Ti6NbInB4Pt2C2 (P3m1, #156) by ML-r2SCAN meta-GGA -> predicted bandgap energy 0.00 eV
Y2SbS (Pmmn), (010) surface by ML-r2SCAN meta-GGA -> E_vac − E_F 3.08 eV
Ge6IrPtS10 (R-3, #148) by ML-r²SCAN+rVV10 -> E_form -0.35 eV atom⁻¹
CuAl2 on GaAs(110) by ML-r²SCAN with HSE06 band edges (remark: this method failed a lab check) -> electron Schottky barrier 0.63 eV
amorphous Ir62Ti20Y9Si9 oxide by ML-r²SCAN+rVV10 (remark: a learned potential made the glass) -> formation energy -2.20 eV atom⁻¹
Cs3TaO4 (Pnma, #62), cesium on the tantalum site by ML-HSE06 hybrid DFT (remark: further charges may be stable) -> trap level E_t − E_v (+/0) 1.74 eV
BaSrGaF7 (P2/c, #13) by ML-r2SCAN meta-GGA (remark: without LO-TO splitting) -> ω_max(Γ) 556 1/cm
Ca2Ag2Ge (P4/mbm), (211) surface by ML-r²SCAN+rVV10 -> E_vac − E_F 3.27 eV